NaMg4BSb2 [P4/mmm] by ML-r2SCAN+rVV10 → ΔH_f -0.23 eV atom⁻¹